Approximate values: calculated results with some random noise added.

In the case of the Rh(110)/1L-MoSe₂ junction, the work per unit area to rigidly separate the interface from approximate r2SCAN+rVV10 is 1.5 J m⁻².
Property: VBM of PtSe₂ relative to Mo₀.₅W₀.₅S₂; system: a Mo₀.₅W₀.₅S₂/PtSe₂ van der Waals heterostructure (remark: this method failed a lab check: barrier for holes); approximate r2SCAN+rVV10 with HSE06 band edges value: 0.01 eV.
For the hydrogen–nitrogen complex (Hᵢ–N_O) in monoclinic zirconium oxide, we find the approximate HSE (2+/0) CTL below the CBM to be 3.29 eV.
For reference, the approximate HSE (-/3-) CTL above the VBM for Li on Zn's site next to a vacancy of Ga in InGaZnO4 (P2/m, an ordered alloy) (remark: the host may rearrange around Li_Zn–v_Ga(-1); Li_Zn–v_Ga(-3) can rearrange into a lower defect; Li_Zn–v_Ga can rearrange into a lower defect) is 2.21 eV.
With approximate HSE, the pair binding energy (positive means attraction) for neutral pair from neutral constituents for the vacancy–sulfur complex (VO–SO) in m-hafnium dioxide (remark: a level of S_O–v_O may be missing) is -0.10 eV.
The approximate r²SCAN functional places the E_mig for 3D diffusion for Sr migration by the vacancy mechanism in TiO2 (P42/mnm, rutile, on Ti's site, paired with a vacancy of Ti, charge -6) (remark: The guest and the vacancy have formal charges of one sign, so they may repel, and be kept together only by the definition) at about 1.8 eV.
Going by approximate HSE, the E_mig for 3D diffusion for S migration by the vacancy mechanism in AlAs (F-43m, zinc-blende, on As's site, paired with a vacancy of As, charge -2) should be about 2.93 eV.
This section concerns BiOCl on PtTeSe, whose CBM of BiOCl relative to PtTeSe in approximate r2SCAN+rVV10 with HSE06 band edges is -0.4 eV.
Here the E_f^vac for V_W-mediated Co_W diffusion in wolfram is given by approximate r²SCAN as 3.70 eV.
The 2D migration barrier in the (0 0 1) plane obtained with approximate r²SCAN for migration of the indium interstitial in aluminium nitride (1+ charge state) (remark: r2SCAN's barrier changed by +0.47 eV from the smaller supercell to the larger, so it may not be converged in the cell's size) is about 0.57 eV.
The approximate HSE result for the 2D migration barrier in the (0 0 1) plane of migration of the hydrogen interstitial in bulk 2H-tungsten disulphide (1- charge state) (remark: r2SCAN's barrier changed by -0.10 eV from the smaller supercell to the larger, so it may not be converged in the cell's size) is 0.75 eV.
Going by approximate HSE, the (-/2-) CTL above the VBM for the strontium–hafnium complex (SrLa–HfLa) in hexagonal lanthanum(III) oxide should be about 4.45 eV.
Note on V_O-mediated S_O diffusion in zinc(II) oxide (2+ charge state): maximum saddle-point energy of jumps in which the solute moves with approximate HSE is 1.3 eV.
System: Au dissolved in Pt at 500 K; functional: approximate r²SCAN; ΔG_seg (bulk → GB): about -0.2 eV.
